Machine-learning estimates, not calculations

Formula, Space group, Case, Theory, Result
diamond cubic Si, Fd-3m, Mn_i-Si_i complex, ML-estimated HSE06, binding energy (positive if they attract) (Fermi level at mid-gap) 2.13 eV
GaN, P63mc, "diffusing W interstitials [+1], wurtzite", ML-r2SCAN, diffusion barrier 1.13 eV
molybdenite (MoS2), P63/mmc, extra H atom between lattice sites with the Ni interstitial as its nearest neighbour, surrogate HSE06, "binding energy, neutral complex from neutral partners 0.63 eV"
TiO2, P42/mnm, "Sb interstitial with charge +1, rutile", ML-predicted r2SCAN, hopping barrier for long-range diffusion 1.18 eV
MgO, Fm-3m, In substituting for Mg as a nearest neighbour of a vacancy on the Mg sublattice, surrogate HSE06, binding energy of the complex formed via In_Mg(+1) + v_Mg(-2) → In_Mg–v_Mg(-1) 0.91 eV
θ-Al2O3, -, As(i) in charge state +5, estimated r2SCAN, long-range migration barrier 2.18 eV
polar orthorhombic HfO₂, -, "vanadium interstitial migration, triply positive", ML-predicted DFT-HSE06, migration barrier 2.58 eV
diamond (C), -, F_C-P_C complex, ML-predicted HSE06, complex binding energy for total charge 0 3.62 eV